{"compound": "CuInO₃", "space_group": "Im3̄", "method": "ML-DFT (r2SCAN)", "universal elastic anisotropy (AU)": 0.140}
{"compound": "La₅Al₁₀Cd₄Ag₆As", "space_group": "R3̄m", "method": "ML-DFT (r2SCAN)", "universal elastic anisotropy (AU)": 0.154}
{"compound": "SrCu₄S₃", "space_group": "P4/mmm", "method": "ML-DFT (r2SCAN)", "universal elastic anisotropy (AU)": 1.13}
{"compound": "Ta₂BiO₆", "space_group": "P4₂/mnm", "method": "ML-DFT (r2SCAN)", "universal elastic anisotropy (AU)": 1.94}
{"compound": "BaWGa₃", "space_group": "I4mm", "method": "ML-DFT (r2SCAN)", "universal elastic anisotropy (AU)": 0.70}
{"compound": "Pd₆AuSn", "space_group": "P4/mmm", "method": "ML-DFT (r2SCAN)", "universal elastic anisotropy (AU)": 2.38}
{"compound": "Y2Pt3Cu", "space_group": "P63/mmc", "method": "ML-DFT (r2SCAN)", "universal elastic anisotropy (AU)": 0.54}
{"compound": "ScCuAgGa", "space_group": "F4̄3m", "method": "ML-DFT (r2SCAN)", "universal elastic anisotropy (AU)": 4.1}
{"compound": "Mg₅Cd₅Te₄Se₆", "space_group": "P1̄", "method": "ML-DFT (r2SCAN)", "universal elastic anisotropy (AU)": 0.76}
{"compound": "Ca₃MnBi₅", "space_group": "P6₃/mcm", "method": "ML-r2SCAN+rVV10", "universal elastic anisotropy (AU)": 1.39}
{"compound": "Eu2Ti2SbYOF2", "space_group": "I4mm", "method": "ML-DFT (r2SCAN)", "universal elastic anisotropy (AU)": 0.42}
{"compound": "SrZn2(AsO4)2", "space_group": "P-1", "method": "ML-DFT (r2SCAN)", "universal elastic anisotropy (AU)": 1.20}